Surrogate-model predictions

Q: What does surrogate r2SCAN+rVV10 give for Bi (0001) on a MgCO₃ (101̄4) (calcite type) substrate (remark: this method failed a lab check: a work of adhesion's change between two substrates)?
A: The reversible work per unit area to separate the interface into two free surfaces is 0.3 J/m^2.

Q: What does surrogate r2SCAN+rVV10 give for I4/mmm Pt2Si(112) on F-43m GaP(100) (remark: this method failed a lab check: work of separation)?
A: The work per unit area to separate the interface into two free surfaces is 1.9 J/m^2.

Q: What does surrogate r2SCAN+rVV10 give for hexagonal HfB₂ (112̄0)/trigonal Sc₂C (0001)?
A: The work per unit area to separate the interface into two free surfaces is 3.4 J/m^2.

Task: estimate the surrogate r2SCAN+rVV10 result for cubic LaS (100)/L12 VRh₃ (110).
Answer: work per unit area to separate the interface into two free surfaces 2.8 J/m^2

Task: estimate the surrogate r2SCAN+rVV10 result for Fm-3m Pt(100) on P4/nmm TaMoN(001).
Answer: work per unit area to separate the interface into two free surfaces 3.3 J/m^2

Task: estimate the surrogate r2SCAN+rVV10 result for R-3m BaNiF6(11-20) on P63/mmc WSe2(0001).
Answer: work per unit area to separate the interface into two free surfaces 0.4 J/m^2

Task: estimate the surrogate r2SCAN+rVV10 result for Cd (0001) on a PdSi (011) (MnP type) substrate (remark: this method has passed no lab check, and failed one on pairs that react).
Answer: reversible work per unit area to separate the interface into two free surfaces 1.6 J/m^2

Task: estimate the surrogate r2SCAN+rVV10 result for tetragonal AlGaAs₂ (100) [zincblende (110)]/rock-salt NiO (100).
Answer: work per unit area to separate the interface into two free surfaces 0.9 J/m^2

Task: estimate the surrogate r2SCAN+rVV10 result for rhombohedral RbTmO₂ (0001)/rhombohedral LiRhO₂ (0001).
Answer: work per unit area to separate the interface into two free surfaces 0.9 J/m^2

Q: What does surrogate r2SCAN+rVV10 give for Cmc21 WP2(111) on P63/mmc Pt2Si3(0001)?
A: The work per unit area to separate the interface into two free surfaces is 2.3 J/m^2.

Task: estimate the surrogate r2SCAN+rVV10 result for rhombohedral KLaTe₂ (0001)/cubic CdTe (111)A.
Answer: work per unit area to separate the interface into two free surfaces 0.4 J/m^2

Q: What does surrogate r2SCAN+rVV10 give for t-HfO₂ (100)/wolframite-type InNbO₄ (010)?
A: The work per unit area to separate the interface into two free surfaces is 1.7 J/m^2.

Task: estimate the surrogate r2SCAN+rVV10 result for tetragonal MgF₂ (110)/NaCl-type NaI (110).
Answer: work per unit area to separate the interface into two free surfaces 0.7 J/m^2

Task: estimate the surrogate r2SCAN+rVV10 result for cubic SiGe (110)/chalcopyrite AgAlTe₂ (101).
Answer: work per unit area to separate the interface into two free surfaces 1.1 J/m^2

Q: What does surrogate r2SCAN+rVV10 give for Pm-3m LaMg(110) on P21/c NdS2(100) (remark: this method failed a lab check: work of separation)?
A: The work per unit area to separate the interface into two free surfaces is 1.6 J/m^2.

Task: estimate the surrogate r2SCAN+rVV10 result for monoclinic Pt₆Si₅ (001)/hexagonal GaS (0001) (remark: this method failed a lab check: work of separation).
Answer: work per unit area to separate the interface into two free surfaces 0.9 J/m^2

Q: What does surrogate r2SCAN+rVV10 give for hexagonal WSe₂ (0001)/rhombohedral Sr₂NBr (101̄4)?
A: The work per unit area to separate the interface into two free surfaces is 0.5 J/m^2.

Task: estimate the surrogate r2SCAN+rVV10 result for Pnma Fe3C(010) on Pm-3m SrTl(110).
Answer: work per unit area to separate the interface into two free surfaces 2 J/m^2

Q: What does surrogate r2SCAN+rVV10 give for F-43m TiCoSb(100) on Fm-3m LiI(100)?
A: The work per unit area to separate the interface into two free surfaces is 1.1 J/m^2.

Q: What does surrogate r2SCAN+rVV10 give for L12 ScRh₃ (100)/hexagonal ZrNi₃ (101̄1)?
A: The work per unit area to separate the interface into two free surfaces is 4.8 J/m^2.

Q: What does surrogate r2SCAN+rVV10 give for face-centered cubic Al (110)/cubic CsH (100) (remark: this method failed a lab check: work of separation)?
A: The work per unit area to separate the interface into two free surfaces is 0.5 J/m^2.

Q: What does surrogate r2SCAN+rVV10 give for Hf(0001) on Ta3N5(011) (pseudobrookite structure) (remark: this method failed its lab check)?
A: The reversible work per unit area to separate the interface into two free surfaces is 3.4 J/m^2.

Q: What does surrogate r2SCAN+rVV10 give for tetragonal BaTiO₃ (110)/tetragonal CdSnP₂ (110)?
A: The work per unit area to separate the interface into two free surfaces is 1.1 J/m^2.

Q: What does surrogate r2SCAN+rVV10 give for orthorhombic InS (100)/orthorhombic KO (110)?
A: The work per unit area to separate the interface into two free surfaces is 0.6 J/m^2.

Q: What does surrogate r2SCAN+rVV10 give for hexagonal La (0001)/orthorhombic Nb₂B₃ (010)?
A: The work per unit area to separate the interface into two free surfaces is 3 J/m^2.

Task: estimate the surrogate r2SCAN+rVV10 result for orthorhombic CrB (111)/CsCl-type TbMg (100).
Answer: work per unit area to separate the interface into two free surfaces 3.3 J/m^2

Q: What does surrogate r2SCAN+rVV10 give for orthorhombic CrB (111)/CaF2-type NiSi₂ (111)?
A: The work per unit area to separate the interface into two free surfaces is 3 J/m^2.

Task: estimate the surrogate r2SCAN+rVV10 result for tetragonal CdZnTe₂ (001) [zincblende (100)]/tetragonal AgLaOS (001).
Answer: work per unit area to separate the interface into two free surfaces 1.1 J/m^2

Task: estimate the surrogate r2SCAN+rVV10 result for tetragonal NbTe₄ (111)/trigonal Hf₂N₂S (0001) (remark: this method failed a lab check: work of separation).
Answer: work per unit area to separate the interface into two free surfaces 0.5 J/m^2

Q: What does surrogate r2SCAN+rVV10 give for tetragonal V₈N (100)/tetragonal Bi₂O₂Se (103) (remark: this method failed a lab check: work of separation)?
A: The work per unit area to separate the interface into two free surfaces is 3.3 J/m^2.

Task: estimate the surrogate r2SCAN+rVV10 result for orthorhombic SrSn (001)/orthorhombic CuSbS₂ (001) (remark: this method failed a lab check: work of separation).
Answer: work per unit area to separate the interface into two free surfaces 1 J/m^2

Task: estimate the surrogate r2SCAN+rVV10 result for CuAu(101) on BaO-ended BaTiO3(001) (cubic perovskite structure) (remark: this method failed a lab check: a work of adhesion's change between two substrates).
Answer: reversible work per unit area to separate the interface into two free surfaces 0.7 J/m^2